formula  space group  case  theory  remark  result
trigonal VNiBa2O6  P-3m1, #164  -  ML-HSE06  -  estimated band gap E_g 1.79 eV
rhombohedral Zn4As3  R-3m, #166  As–Zn antisite pair, charge: 0  ML-r2SCAN+rVV10  -  E_f (close antisite pair) 1.66 eV
hexagonal ZrMg3S4  P63/mmc, #194  -  ML-r2SCAN and r2SCAN+rVV10  -  high-frequency dielectric constant 8.6
cubic palladium  Fm-3m, #225  dilute Mn impurity  ML-r²SCAN  -  dissolution energy from the elemental solute -1.64 eV
P63/mmc Ru(0001) on Pna21 ZnSiN2(100)  -  -  ML-r2SCAN+rVV10  this method failed a lab check  ideal work of separation 2.73 J/m^2
ML SnSe/WSi2(110) interface  -  -  ML-r2SCAN+rVV10 with HSE06 band edges  this method failed a lab check  electron injection barrier 0.58 eV
melt-quenched amorphous B0.61Ga0.31Hf0.08O1.54  -  -  ML-r2SCAN+rVV10  a learned potential made the glass  per-atom formation energy -2.45 eV atom⁻¹
Tl4Cr3Mo2W3O24  P-1  -  ML-HSE06  -  high-frequency dielectric constant 4.14
In0.4375Al0.5Ga0.0625Sb/In0.5625Al0.4375Sb on In0.5625Al0.4375Sb(001)  -  -  ML-HSE06 + SOC  this method failed a lab check  valence band lineup (In0.4375Al0.5Ga0.0625Sb measured from In0.5625Al0.4375Sb) -0.01 eV
monoclinic CsSbCl4  P2/c, #13  -  ML-r2SCAN+rVV10  -  estimated band gap E_g 3.41 eV
orthorhombic Au3AgBa2  Fmmm, #69  -  ML-r²SCAN  -  unscreened plasma frequency 3.94 eV
Y12SbAs8C7  P2/m  -  ML-r2SCAN+rVV10  -  bulk modulus 83 GPa
trigonal Re6CuFe4In3Hf4  P3m1, #156  -  ML-r²SCAN  -  unscreened plasma frequency 1.79 eV
In0.375Ga0.625As0.125Sb0.875/In0.1875Al0.8125As0.6875Sb0.3125 interface (substrate: In0.5Ga0.5As(001))  -  -  ML-HSE06 + SOC  this method failed a lab check  conduction band lineup (In0.1875Al0.8125As0.6875Sb0.3125 measured from In0.375Ga0.625As0.125Sb0.875) 0.31 eV
melt-quenched amorphous Al0.73Zr0.21Nb0.06O1.66  -  -  ML-r2SCAN with HSE06's shift  a learned potential made the glass; this method failed a lab check  estimated optical gap E_opt from Tauc extrapolation 4.70 eV
Ti(Cr) alloy at 550 K  -  -  ML-r²SCAN  -  ΔG_seg (bulk → GB) -0.18 eV
ML WSe2/1T-TaS2 interface  -  -  ML-r2SCAN+rVV10 with HSE06 band edges  this method failed a lab check  electron injection barrier 1.54 eV
orthorhombic Ti2As2TeP  Imm2, #44  (010) surface plane  ML-r²SCAN  -  E_vac − E_F 4.94 eV
MgIrSn2  P21/c  Mg migration by the vacancy mechanism, path: the easiest  ML-HSE06 on a learned potential's paths  -  migration energy barrier 1.82 eV
cubic Zn2N4  Ia-3d, #230  (110) surface plane  ML-r²SCAN  -  VBM depth below vacuum 4.77 eV
CaIrSi3  I4mm  -  ML-r²SCAN  -  room-temperature resistivity 31.2 μΩ cm
film of pyrochlore La2Zr2O7(110) on tetragonal AlInP2(100) [zincblende (110)]  -  -  ML-r2SCAN+rVV10 with HSE06 band edges  -  valence band lineup (La2Zr2O7 measured from AlInP2) -2.45 eV
tetragonal Ru3ZrTi2  P4/mmm, #123  -  ML-r²SCAN  -  shear modulus μ 106 GPa
rhombohedral ordered Cs0.5Na0.5GaI4  R-3, #148  -  ML-r2SCAN+rVV10  -  electron band mass 1.00 m_e
Ca6Ni16N  Im-3m  -  ML-r²SCAN  -  unscreened plasma frequency 2.28 eV
LaPtGaSi  Cmcm  -  ML-r²SCAN  -  shear modulus μ 53 GPa
monoclinic WNi2O4  C2/c, #15  (010) surface plane  ML-r2SCAN+U  -  VBM depth below vacuum 5.21 eV
ML SnSe/Au(100) interface  -  -  ML-r2SCAN+rVV10  -  work of separation without relaxation 1.02 J/m^2
melt-quenched amorphous Si0.44P0.27Al0.25Ba0.04O1.97  -  -  ML-r2SCAN+rVV10  a learned potential made the glass  material density 2.49 g/cc
melt-quenched amorphous Zr0.68Ba0.23Hf0.09O1.77  -  -  ML-r2SCAN+rVV10  a learned potential made the glass  per-atom formation energy -3.61 eV atom⁻¹
monoclinic In4K14O13  P21/c, #14  -  ML-r²SCAN  -  static ε_r 9.5
ScAsO4  I41/amd  P on O's site  ML-HSE06  further charges may be stable  trap level E_t − E_v (0/−) 3.76 eV